Estimates, from a fitted model

Each compound, then its ML-estimated band-gap energy [electron volts]
gadolinium bismuth tungsten oxide (GdBiW2O9) = 3.49
BaY1.8Lu0.2NiO5 = 2.32
gallium vanadium oxide (GaVO4) = 3.03
yttrium chromium nitride (YCrN2) = 1.29
H0.1Br0.9 = 2.24
Na2Si2Zn3Se8 = 3.02
neodymium aluminum oxide (Nd3Al5O12) = 5.88
La5Cu6.33Bi3.7Sb0.3S7 = 0.62
CdBaGeS4 = 3.31
hafnium cesium sulfide (HfCs4S4) = 3.50
copper tin palladium selenide (Cu2SnPdSe4) = 0.79
As0.97P0.03Sb0.15 = 0.80
Bi4DySBrO6 = 1.85
sodium gallium sulfide (NaGaS2) (#122) = 3.68
lead tin sulfide (Pb0.9Sn0.1S) = 0.51
strontium dysprosium iron oxide (SrDy2Fe2O7) = 2.09
CuSeO4 = 2.68
Ag2SiSe3 = 1.86
GeLuO3 = 4.92
dysprosium yttrium molybdenum oxide (Dy1.92Y0.08MoO6) = 3.16
C2/m Cs3Ba2ScS5 = 3.23
Al1.05Sb0.95Te0.3 = 1.41
Ag2SeC3 = 2.80
Mn0.94Ge0.06YSO = 1.69
Tb3Ta0.75Sb0.25O7 = 4.16
cerium zinc beryllium phosphide (CeZn2.91Be0.09P3) = 0.51
copper silver gallium telluride (Cu0.92Ag0.08GaTe2) = 1.26
CuH2S2 = 2.29
Na2Cd3Se4O12 = 4.75
Y0.9B2.1Al5O12 = 7.30
PAg3Se3 = 1.99
potassium hafnium bromide (K2HfBr6) = 3.90